Machine-learning estimates, not calculations

formula; case; method; result
baddeleyite-type hafnium dioxide; Cu_Hf-Zr_Hf associate; surrogate DFT-HSE06; pairing energy ((Cu_Hf-Zr_Hf)[2−] from Cu_Hf[2−] + Zr_Hf[0], positive = bound) 0.1 eV
α-gallium mononitride; Sc_Ga-Ti_Ga associate; surrogate DFT-HSE06; pairing energy (neutral defects, positive = bound) 0.13 eV
elemental silicon-I; Ge_Si-P_Si associate; ML-DFT-HSE06; pairing energy ((Ge_Si-P_Si)[+] from Ge_Si[0] + P_Si[+], positive = bound) -0.01 eV